Approximate values from a learned model (not simulated directly)

With ML-r²SCAN+rVV10, we obtain for La0.6Si0.29Al0.11O0.79N0.57 glass (remark: a learned potential made the glass) a formation energy of -2.6 eV/atom.

With ML-r²SCAN+rVV10, we obtain for ZnO–Al2O3–ZrO2 glass (56.3 mol% ZnO, 14.9 mol% Al2O3, 28.7 mol% ZrO2) (remark: a learned potential made the glass) a formation energy of -2.7 eV/atom.